Estimates from a network trained on simulations for known or invented materials (not first-principles results)

At the ML-r2SCAN meta-GGA level, ZnPt3SrB in P6/mmm shows a shear modulus of elasticity of 63 GPa.
At the ML-r2SCAN+rVV10 level, BaCa3In2O6Cl2 in P-421m shows a shear modulus of elasticity of 43 GPa.
At the ML-r2SCAN meta-GGA level, CuHf3Lu3Li2S12 in P2_1/c shows a shear modulus of elasticity of 28 GPa.
According to ML-r2SCAN meta-GGA, Al4Si3N8 in P3m1 has a shear modulus of elasticity of 123 GPa.